Estimates, from a fitted model

Columns: ML-estimated lattice constant c [Å]; ML-estimated formation enthalpy [eV atom⁻¹]
Cd0.89Mg0.11CO3 (R-3c, rhombohedral) is 16.4 -1.64
Ca0.06Sr0.94Co1.96As2 (I4/mmm) is 12.6 -0.63
FeNiSn (P6_3/mmc, hexagonal) is 5.5 -0.15
TbNi0.02Zn0.98Pb (P6_3/mmc, hexagonal) is 9.0 -0.52
Nb0.85Ta0.15TeS (P-3m1, trigonal) is 12.2 -0.85
Cu3TeS3F (R3m) is 11.7 -0.46
Ba0.7Te0.3Fe2As2 (I4/mmm, tetragonal) is 14.4 -0.55
CeGa9Pd2 (P6/mmm, hexagonal) is 9.8 -0.48
Ba3CdNb2O9 (P-3m1, trigonal) is 6.7 -3.00
Pr0.95Zr0.05 (R-3m, rhombohedral) is 22.3 -0.06
NdGe2Au2 (I4/mmm) is 10.7 -0.56
Cd0.73Cu0.27S (P63mc) is 9.4 -0.64
CNb2Ti (P6_3/mmc, hexagonal) is 10.5 -0.53
AsIn2S3 (P6/mmm, hexagonal) is 9.9 -0.58
Mg2Ta (P6_3/mmc, hexagonal) is 10.9 0.09
Mo0.04S2W0.96 (P6_3/mmc, hexagonal) is 13.7 -0.90